Surrogate-model predictions

[ML-r2SCAN+rVV10] Ta2Si(101) [I4/mcm]/HoN(100) [Fm-3m] junction (remark: this method failed a lab check: work of separation): W_sep = 2.6 J m-2
[ML-r2SCAN+rVV10] NbRu(101) [P4/mmm]/MoSi2(101) [I4/mmm] junction: W_sep = 4.43 J m-2
[ML-r2SCAN+rVV10] I-42d ZnSnAs2(110) on F-43m TiPtGe(110): W_sep = 2.49 J m-2
[ML-r2SCAN+rVV10] LaBi(100) [Fm-3m]/LaH2(111) [Fm-3m] junction: W_sep = 1.27 J m-2
[ML-r2SCAN+rVV10] I4/mcm Hf2Si(211) on P21/m ZrS3(001) (remark: this method failed a lab check: work of separation): W_sep = 2.31 J m-2
[ML-r2SCAN+rVV10] LuN(100) [Fm-3m]/Sr2TiO4(001) [I4/mmm] junction: W_sep = 0.78 J m-2
[ML-r2SCAN+rVV10] Ni(100) [Fm-3m]/Bi4Si3O12(100) [I-43d] junction (remark: this method failed a lab check: work of separation): W_sep = 1.54 J m-2
[ML-r2SCAN+rVV10] Cd(0001) on top of VN(110) (remark: this method has passed no lab check, and failed one on pairs that react): W_sep = 1.54 J m-2
[ML-r2SCAN+rVV10] CoGe(100) [C2/m]/TiGa3(101) [I4/mmm] junction: W_sep = 3.13 J m-2
[ML-r2SCAN+rVV10] TiO(001) [C2/m]/Mg2GeO4(111) [Fd-3m] junction (remark: this method failed a lab check: work of separation): W_sep = 2.41 J m-2
[ML-r2SCAN+rVV10] Be(0001) [P63/mmc]/MgB2(10-10) [P6/mmm] junction: W_sep = 3.39 J m-2
[ML-r2SCAN+rVV10] YPt3(100) [Pm-3m]/ZrSiS(001) [P4/nmm] junction: W_sep = 1.78 J m-2
[ML-r2SCAN+rVV10] Co2Al9(001) [P21/c]/TmTl(110) [Pm-3m] junction: W_sep = 2.25 J m-2
[ML-r2SCAN+rVV10] Fm-3m PaN(111) on R-3m Y2C(0001): W_sep = 2.92 J m-2
[ML-r2SCAN+rVV10] Ti(10-11) [P63/mmc]/HfB12(110) [Fm-3m] junction: W_sep = 6.12 J m-2
[ML-r2SCAN+rVV10] Cu(111) on top of Ti-terminated Ti2SnC(0001) (remark: this method has passed no lab check, and failed one on pairs that react): W_sep = 4.16 J m-2
[ML-r2SCAN+rVV10] Ag(110) [Fm-3m]/NiAl(110) [Pm-3m] junction: W_sep = 2.52 J m-2
[ML-r2SCAN+rVV10] MoP(10-10) [P-6m2]/HgCdTe2(100) [P-4m2] [zincblende (110)] junction (remark: this method failed a lab check: work of separation): W_sep = 0.79 J m-2
[ML-r2SCAN+rVV10] C2/m NbTe2(10-1) on P4/nmm LiOH(001) (remark: this method failed a lab check: work of separation): W_sep = 0.19 J m-2
[ML-r2SCAN+rVV10] Fm-3m Pb(100) on I4/mcm Fe2B(001): W_sep = 2.3 J m-2
[ML-r2SCAN+rVV10] YP(100) [Fm-3m]/K2SiF6(111) [Fm-3m] junction (remark: this method failed a lab check: work of separation): W_sep = 0.21 J m-2
[ML-r2SCAN+rVV10] TaP(001) [I41md]/NbGa3(112) [I4/mmm] junction: W_sep = 4.46 J m-2
[ML-r2SCAN+rVV10] Ni(100) [Fm-3m]/TiAl3(112) [I4/mmm] junction: W_sep = 4.35 J m-2
[ML-r2SCAN+rVV10] TaGe2(0001) [P6222]/Nb5Si3(110) [I4/mcm] junction: W_sep = 3.77 J m-2
[ML-r2SCAN+rVV10] FePd(001) [P4/mmm]/NiB(111) [Cmcm] junction: W_sep = 4.76 J m-2
[ML-r2SCAN+rVV10] Ni3P(110) [I-4]/IrO2(100) [P42/mnm] junction: W_sep = 2.26 J m-2
[ML-r2SCAN+rVV10] TiGe2(111) [Fddd]/Sn(100) [I41/amd] junction: W_sep = 1.12 J m-2
[ML-r2SCAN+rVV10] V(100) [Im-3m]/TiNiSn(110) [F-43m] junction (remark: this method failed a lab check: work of separation): W_sep = 3.57 J m-2
[ML-r2SCAN+rVV10] MoSi2(101) [I4/mmm]/TiGe2(010) [Fddd] junction: W_sep = 2.61 J m-2
[ML-r2SCAN+rVV10] Hf(0001) on top of anatase-structured TiO2(001) (remark: this method failed a lab check: a work of adhesion's change between two substrates): W_sep = 2.75 J m-2
[ML-r2SCAN+rVV10] I4/mcm Ta2Si(211) on P63/mmc Nb2AlC(0001): W_sep = 5.01 J m-2
[ML-r2SCAN+rVV10] SrMg2Sb2(0001) [P-3m1]/KLuS2(0001) [R-3m] junction: W_sep = 0.24 J m-2